These calculated values have been blurred a little, so none is exact

At the approximate HSE06 level, the nearest-neighbour configuration of C on the O sublattice and Sr occupying one Zr site in baddeleyite (ZrO2) shows a ε(-1/-2) − E_V of 3.6 eV.
According to approximate HSE06, Ca at a Hf site paired with a H interstitial in monoclinic HfO2 has a thermodynamic -1/-3 level above the valence band of 4.67 eV.
According to approximate HSE06, Cl on S's site in bulk 2H-WS2 has a +1/0 level relative to the VBM of 1.2 eV.
According to approximate HSE06, a vacant O site beside an O vacancy in α-quartz SiO2 (remark: v_O–v_O(+4) may not be converged; v_O–v_O(+2) may not be converged) has a transition level above valence band (+4/+2) of 2.45 eV.
At the approximate HSE06 level, F on O's site next to Hf on Y's site in cubic Y2O3 (Ia-3) shows a transition level above valence band (-1/-2) of 5.66 eV.